At the ML-r2SCAN level, amorphous Co61Zr26B13 (remark: a learned potential made the glass) shows an energy of formation of -0.1 eV per atom.

At the ML-r²SCAN+rVV10 level, a-(Al0.75Ga0.13In0.12)2O3 (remark: a learned potential made the glass) shows an energy of formation of -2.9 eV per atom.